Predictions of a model fitted to DFT for real and hypothetical materials (not first-principles results)

crystal; functional; GB segregation free energy [eV]
nickel containing dissolved rhenium at 850 kelvin; ML-DFT (r2SCAN); -0.2